Estimates from a network trained on simulations for real and hypothetical materials (not simulated directly).

amorphous Al55Si23Na22 oxide by ML-r2SCAN+rVV10 (remark: a learned potential made the glass) → E_form -3.01 eV/atom
glassy Ge17Sb26Se13Te44 by ML-r2SCAN+rVV10 (remark: a learned potential made the glass) → E_form -0.01 eV/atom
amorphous Si61Al39 oxynitride with 85% N by ML-r2SCAN+rVV10 (remark: a learned potential made the glass) → E_form -1.44 eV/atom
amorphous Ti52Bi31La17 oxide by ML-r2SCAN+rVV10 (remark: a learned potential made the glass) → E_form -2.87 eV/atom
amorphous Si65Y35 oxynitride with 34% N by ML-r2SCAN+rVV10 (remark: a learned potential made the glass) → E_form -2.61 eV/atom
amorphous Sb24Se49S27 by ML-r2SCAN+rVV10 (remark: a learned potential made the glass) → E_form -0.05 eV/atom
glassy Ge35Se40Si25 by ML-r2SCAN+rVV10 (remark: a learned potential made the glass) → E_form -0.09 eV/atom
glassy Hf0.76Ta0.15Si0.09OxNy (N/(N+O) = 0.5) by ML-r2SCAN+rVV10 (remark: a learned potential made the glass) → E_form -2.54 eV/atom
glassy W0.73Sr0.27O2.46 by ML-r2SCAN+rVV10 (remark: a learned potential made the glass) → E_form -2.54 eV/atom
glassy Au19Cu13La19P49 by ML-r²SCAN (remark: a learned potential made the glass) → E_form -0.64 eV/atom
glassy Si0.67Zr0.25Mg0.08OxNy (N/(N+O) = 0.35) by ML-r2SCAN+rVV10 (remark: a learned potential made the glass) → E_form -2.40 eV/atom
glassy Si0.61B0.22Zn0.17O1.72 by ML-r2SCAN+rVV10 (remark: a learned potential made the glass) → E_form -2.68 eV/atom
melt-quenched amorphous Cu13Si9Zr78 by ML-r²SCAN (remark: a learned potential made the glass) → E_form -0.11 eV/atom
glassy Ge15Sb29Se56 by ML-r2SCAN+rVV10 (remark: a learned potential made the glass) → E_form -0.16 eV/atom
glassy Te0.5Se0.5 by ML-r2SCAN+rVV10 (remark: a learned potential made the glass) → E_form 0.09 eV/atom
glassy Ga6Te94 by ML-r2SCAN+rVV10 (remark: a learned potential made the glass) → E_form 0.07 eV/atom
glassy La0.79Si0.17Hf0.04O1.605 by ML-r2SCAN+rVV10 (remark: a learned potential made the glass) → E_form -3.63 eV/atom
amorphous Al45Sr32Co16Hf7 oxide by ML-r2SCAN+rVV10 (remark: a learned potential made the glass) → E_form -3.12 eV/atom
amorphous Si55Zn25B20 oxide by ML-r2SCAN+rVV10 (remark: a learned potential made the glass) → E_form -2.59 eV/atom
glassy Ga21Si21Te58 by ML-r2SCAN+rVV10 (remark: a learned potential made the glass) → E_form -0.11 eV/atom
glassy Zn0.52Sn0.27Ti0.13Al0.08O1.44 by ML-r2SCAN+rVV10 (remark: a learned potential made the glass) → E_form -2.03 eV/atom
glassy Pb0.55Si0.45O1.45 by ML-r2SCAN+rVV10 (remark: a learned potential made the glass) → E_form -2.22 eV/atom
glassy Te0.52Zr0.48O2 by ML-r2SCAN+rVV10 (remark: a learned potential made the glass) → E_form -2.30 eV/atom
glassy As17In2Se43Si38 by ML-r2SCAN+rVV10 (remark: a learned potential made the glass) → E_form -0.21 eV/atom